Within ML-r²SCAN+rVV10 and r²SCAN, HfMnCu2S4 (space group P21/m) is found to have a m* (hole polaron) of 1.3 m0. Co4Gd2BaGe2N6 (space group Fmm2) was studied in ML-optB86b-vdW, where its theoretical density equals 7.5 g/cm^3. MnPTe (space group P213) was studied in ML-r2SCAN meta-GGA, where its zero-point vibrational energy (ZPVE) equals 32 meV atom⁻¹. Sr6Mg2ZnAs6 (space group Cmc21) was studied in ML-r²SCAN and r²SCAN+rVV10, where its sub-bandgap reflectance equals 0.23. Within ML-r2SCAN meta-GGA, Pd6TiLi (space group P4/mmm) is found to have a Re(ε) at 633 nm of -3. Within ML-r2SCAN meta-GGA, As2ThS5 (space group Pnma) is found to have a highest longitudinal-optic (LO) polar mode frequency of 394 cm-1. Within ML-r²SCAN + SOC, Cs3Sb (space group P63/mmc) is found to have a VB spin splitting of 0.0 meV. Within ML-r²SCAN+rVV10, La2BaAs2 (space group P-3m1) is found to have a minimum unscreened plasma frequency of 1.3 eV. PrOCl (space group P4/nmm) was studied in ML-r2SCAN meta-GGA, where its hole polaron coupling constant (Froehlich alpha) equals 5. Within ML-r2SCAN meta-GGA, RhVAl2Ba3Se10 (space group Cm) is found to have a c-axis hole effective mass of 1.9 m0. Within ML-r2SCAN meta-GGA, Sr2GaZn2 (space group C2/m) is found to have a solar absorptivity of the opaque material of 41 %. V2NbCsO8 (space group Pnma) was studied in ML-r2SCAN meta-GGA, where its theoretical minimum κL equals 0.72 W m⁻¹ K⁻¹.